# Properties predicted by machine learning for possibly hypothetical materials

Formula	Theory	Remark	Young's modulus (Y) [GPa]
Si₁₇Ge₂₃S₅₃Se₇ glass	ML-r2SCAN+rVV10	a learned potential made the glass	19
89WO₃-11BaO glass (mol%)	ML-r2SCAN+rVV10	a learned potential made the glass	36
amorphous Zn65Si28Sn7 oxide	ML-r2SCAN+rVV10	a learned potential made the glass	88
53.7TeO₂-32SnO₂-14.3Ga₂O₃ glass (mol%)	ML-r2SCAN+rVV10	a learned potential made the glass	69
amorphous Si80W8B8Hf4 oxide	ML-r2SCAN+rVV10	a learned potential made the glass	58
40SnO₂-25ZrO₂-19TiO₂-16SiO₂ glass (mol%)	ML-r2SCAN+rVV10	a learned potential made the glass	115
amorphous Zr50As25Se25	ML-r2SCAN+rVV10	a learned potential made the glass	86
Si₆₄B₁₇H₁₉ glass (2.152 g/cm3)	ML-r2SCAN+rVV10	a learned potential made the glass	100
amorphous Al50Co28Mg22 oxide	ML-r2SCAN+rVV10	a learned potential made the glass	129
W₄₄La₃₉H₁₇ glass (2.178 g/cm3)	ML-r2SCAN+rVV10	a learned potential made the glass	62
glassy Co₅₉Fe₃₃Al₈	ML-r²SCAN	a learned potential made the glass; the modulus is about 15% above a fully relaxed glass's	158
glassy P₁₇Ta₈₃	ML-r2SCAN+rVV10	a learned potential made the glass	178
amorphous Ge23Sb26S51	ML-r2SCAN+rVV10	a learned potential made the glass	25
80.2SiO₂-19.8K₂O glass (mol%)	ML-r2SCAN+rVV10	a learned potential made the glass	39
68ZrO₂-12SiO₂-12HfO₂-8TiO₂ glass (mol%)	ML-r2SCAN+rVV10	a learned potential made the glass	130
amorphous C70Si17H8N5 at 2.744 g/cm³	ML-r2SCAN+rVV10	a learned potential made the glass	306
64.4SiO₂-20.7ZrO₂-9.2P₂O₅-5.7Al₂O₃ glass (mol%)	ML-r2SCAN+rVV10	a learned potential made the glass	67
glassy Fe₄₉B₃₅Sc₁₆	ML-r²SCAN	a learned potential made the glass; the modulus is about 15% above a fully relaxed glass's	165
63HfO₂-27SiO₂-10SrO glass (mol%)	ML-r2SCAN+rVV10	a learned potential made the glass	108
56.2Al₂O₃-43.8GeO₂ glass (mol%)	ML-r2SCAN+rVV10	a learned potential made the glass	137
glassy Ni₆₄Co₃₁Ta₅	ML-r²SCAN	a learned potential made the glass; the modulus is about 15% above a fully relaxed glass's	144
amorphous Pd59Ti41 oxide	ML-r2SCAN+rVV10	a learned potential made the glass	88
62.6Al₂O₃-19.5SiO₂-17.9GeO₂ glass (mol%)	ML-r2SCAN+rVV10	a learned potential made the glass	140
glassy Co₃₈Fe₃₁B₂₈P₃	ML-r²SCAN	a learned potential made the glass; the modulus is about 15% above a fully relaxed glass's	198
amorphous Si69Fe16Al8Mg7 oxide	ML-r2SCAN+rVV10	a learned potential made the glass	70
amorphous Si86Pt14 oxynitride with 77% N	ML-r2SCAN+rVV10	a learned potential made the glass	202
86.4BaO-13.6Ta₂O₅ glass (mol%)	ML-r2SCAN+rVV10	a learned potential made the glass	44
Si₀.₉₆B₀.₀₄O₀.₀₆₇N₁.₂₇₅ glass	ML-r2SCAN+rVV10	a learned potential made the glass	254
Al₃₆Hf₃₈S₂₆ glass	ML-r2SCAN+rVV10	a learned potential made the glass	115
amorphous As11Ga45S28Si16	ML-r2SCAN+rVV10	a learned potential made the glass	69
Y₆₇N₂₂W₁₁ glass	ML-r²SCAN	a learned potential made the glass; the modulus is about 15% above a fully relaxed glass's	65
Ga₃₀Ge₁₆S₂₇Te₂₇ glass	ML-r2SCAN+rVV10	a learned potential made the glass	36